Surrogate-model predictions

surrogate r2SCAN+rVV10 run on film of Nb (110) (Im-3m) on TiNiSn (110) (F-43m) (remark: this method failed a lab check: work of separation) finished: separation work = 3.7 J m⁻²
surrogate r2SCAN+rVV10 run on film of LaMg (100) (Pm-3m) on Ag (100) (Fm-3m) finished: separation work = 2.1 J m⁻²
surrogate r2SCAN+rVV10 run on Fd-3m SrPd2(111) on Pm-3m ScPd3(111) finished: separation work = 2.5 J m⁻²
surrogate r2SCAN+rVV10 run on film of TaGe2 (0001) (P6_222) on Ni3P (101) (I-4) finished: separation work = 3.2 J m⁻²
surrogate r2SCAN+rVV10 run on film of Mn2Au (001) (I4/mmm) on NbP (001) (I4_1md) finished: separation work = 4.6 J m⁻²
surrogate r2SCAN+rVV10 run on film of Cu (111) (Fm-3m) on MnPd (001) (P4/mmm) finished: separation work = 3.1 J m⁻²
surrogate r2SCAN+rVV10 run on film of Cd (10-10) (P6_3/mmc) on SiC (110) (F-43m) (remark: this method failed a lab check: work of separation) finished: separation work = 1.8 J m⁻²
surrogate r2SCAN+rVV10 run on film of CoSi2 (111) (Fm-3m) on MnIr (112) (P4/mmm) finished: separation work = 3.9 J m⁻²
surrogate r2SCAN+rVV10 run on film of Co2MnSi (110) (Fm-3m) on BaTe3 (001) (P-42_1m) (remark: this method failed a lab check: work of separation) finished: separation work = 1.5 J m⁻²
surrogate r2SCAN+rVV10 run on film of Y2BiO2 (101) (I4/mmm) on Cu6Sn5 (100) (C2/c) finished: separation work = 1.2 J m⁻²
surrogate r2SCAN+rVV10 run on Im-3m Mo(111) on P63/mcm Hf5Ge3(10-11) finished: separation work = 4.1 J m⁻²
surrogate r2SCAN+rVV10 run on Pnma SrNbO3(101) on P42/mnm RuO2(100) finished: separation work = 3.3 J m⁻²